Estimates, from a fitted model

For each compound: ML-estimated highest phonon frequency [cm⁻¹]; ML-estimated thermal conductivity [W/mK]
SrMnH9: 2110 2.17
Cs2LiInBr6: 244 0.463
Hf0.84Zr0.16SiO4: 1025 9.7
PdAu8: 156 188
V2Er3HO9: 1260 2.12
PrAl3B4O12: 1382 6.1
Cs2KMnC6Ti6: 751 6.1
Mn2CrSbTe6: 215 0.95
RbB3 [I4/mcm]: 1375 12.1
W7SbO24: 1065 4.20
Rb3ZrCl7: 325 0.57
Ca3SbO5F: 724 2.44
HoClW0.9Mo0.1O4: 938 2.63
Ca3GaP3: 359 2.47
Ni2MgTeO6: 729 6.2
Sr2Fe0.8924Nb0.0776Te0.89O6: 769 3.47
AgGdO2: 583 4.71
Y4Si2Se3O7: 842 2.94
GaAs0.97Sb0.03: 270 21.4
Sr3BiFe3O9: 674 2.93
V3Fe2Ag3O12: 871 1.61
H11SeN2Cl9: 2496 0.98
LaCd2.92Zn0.08As3 [P63/mmc]: 206 1.77
Cs2Ba2Mg3V2F22: 735 1.21
HoGa2F9: 671 2.92
CdTeO4 [C2/c]: 780 6.0
LiAl(NH2)4: 3412 2.50
Li3VS2O2: 826 2.97
InO: 505 21.2
Ag2Hg(WO4)2: 909 1.02
Fe(ClO3)3: 1169 2.47
InSbPd2O6 [R3]: 682 7.4